SbScSe₃ [P2₁/m, monoclinic] (temperature: 300 K) was studied in ML-r²SCAN+rVV10, where its τ_median of heat-conducting phonons equals 25 ps.
ZrPdPt2 [Pcca] was studied in ML-r2SCAN, where its unscreened plasma energy (minimum over polarisation directions) equals 2.3 eV.
Within ML-r2SCAN, CuF₆Zn₂ [C2, monoclinic] is found to have an α_h of 12.
Sr6Sb3As [P21/c] was studied in ML-r²SCAN with spin–orbit coupling, where its valence-band spin splitting equals 0.0 meV.
Ga₂Se₃TeZn [P2/m, monoclinic] was studied in ML-r²SCAN with spin–orbit coupling, where its r2SCAN band gap with spin-orbit coupling equals 1.3 eV.
Nb₃Ru₄Ti₇Zr [Cmcm, orthorhombic] was studied in ML-r2SCAN, where its cohesive energy (E_coh) equals 5.9 eV per atom.
ReV₆ [P3, trigonal] was studied in ML-r2SCAN, where its electronic DOS at the Fermi energy equals 1.0 per eV per atom.
Within ML-r2SCAN, InPt₂SbSr [P3̄m1, trigonal] is found to have an unscreened free-carrier plasma energy ħω_p of 4.8 eV.
Within ML-r²SCAN+U shifted to the HSE06 gap, BaBi₂CuO₁₀P₂ [P2₁/c, monoclinic] is found to have a predicted absorption onset energy minus bandgap of 0.09 eV.
Within ML-r2SCAN, Au₄GeLa₂Si₃ [P4̄m2, tetragonal] is found to have a ħω of the lowest plasmon of 14 eV.
As₂PbSe₄ [Pnma, orthorhombic] was studied in ML-r²SCAN shifted to the HSE06 gap with spin–orbit coupling, where its refractive-index anisotropy at 589 nm equals 0.8.
Within ML-r²SCAN+rVV10 shifted to the HSE06 gap, Rb4FeCoTe2Se2 [C2] is found to have a photovoltaic efficiency limit of a 0.5 μm film from direct optical transitions of 16 %.
BaInPdSr [R3m, rhombohedral] was studied in ML-r2SCAN, where its F_vib(1000 K) equals -588 meV/atom.
FNa₂O₄Tc [I4₁/amd, tetragonal] was studied in ML-r2SCAN, where its predicted E_g (with SOC) equals 3.7 eV.
Within ML-r2SCAN, AgBi₂Ca₂Mg₄Pd₃ [R3̄m, rhombohedral] is found to have a density ρ of 6.5 g/cm³.
Ni₇O₁₂Sr [Im3̄, cubic] was studied in ML-r²SCAN+U, where its bulk modulus (K) equals 194 GPa.